Surrogate-model predictions

zinc-blende SiGe (F-43m), vacancy of Ge next to interstitial Ni, an ordered alloy; estimated HSE06 (remark: shallow levels aren't counted); trap level Et − Ev (0/-): 0.34 eV
o-hafnium(IV) oxide (No. 29), interstitial K atom next to O-site Te; estimated HSE06 (remark: shallow levels aren't counted); trap level Et − Ev (7+/5+): 0.53 eV
SiO2 (P3221), B migration by the interstitial mechanism, α-quartz, charge +1; surrogate HSE06; migration barrier: 1.45 eV
wurtzite GaN (P63mc), interstitial F next to interstitial Ni; estimated HSE06 (remark: shallow levels aren't counted); trap level Et − Ev (+/0): 1.3 eV
bixbyite In2O3 (Ia-3), P on O's site next to Zn on In's site; surrogate HSE06; binding energy Eb for Fermi level at the host's own trapped hole's level (positive = bound): 2.14 eV
beta-carborundum, Si-site W next to Si-site P; estimated HSE06; binding energy Eb for neutral defects (positive = bound): 0.18 eV
wurtzite beryllium monoxide (No. 186), O vacancy defect next to O-site S; surrogate HSE06 (remark: shallow levels aren't counted); trap level Et − Ev (0/2-): 8.03 eV
beta-trisilicon tetranitride, Si-site Re next to N-site O; ML-HSE06; binding energy Eb for O_N⁺ + Re_Si²⁺ -> (O_N-Re_Si)³⁺ (positive = bound): -1.59 eV
wurtzite aluminium nitride (No. 186), interstitial Fe atom next to Al-site Ca; estimated HSE06 (remark: shallow levels aren't counted); trap level Et − Ev (2+/+): 0.81 eV
diamond cubic elemental silicon (No. 227), interstitial N atom next to substitutional Zn; ML-predicted HSE06; binding energy Eb for Fermi energy at the conduction band edge (positive = bound): 0.77 eV
wurtzite zinc monoxide (No. 186), diffusion of the Y_Zn-v_Zn complex, 1- charge state; ML-HSE06; migration barrier: 1.32 eV
ordered Hf₀.₅Zr₀.₅O₂ (No. 7), O-on-Zr antisite next to Hf-site Ga, an ordered alloy; ML-predicted HSE06; binding energy Eb for Ga_Hf⁻ + O_Zr⁰ -> (Ga_Hf-O_Zr)⁻ (positive = bound): 0.51 eV
germanium-I, substitutional S next to substitutional P; ML-HSE06 (remark: shallow levels aren't counted); trap level Et − Ev (+/-): 0.74 eV
zinc blende ZnS (No. 216), diffusion of the Zr_Zn-v_Zn complex, 2- charge state; ML-r2SCAN; migration barrier: 1.61 eV
rhombohedral yttrium oxide fluoride (No. 166), Sb diffusing interstitially, 3+ charge state; ML-r2SCAN; migration barrier: 2.01 eV
C (Fd-3m), Te migration by the vacancy mechanism, diamond-cubic, on C's site, paired with a vacancy of C, charge +1; ML-estimated HSE06; migration barrier: 11.01 eV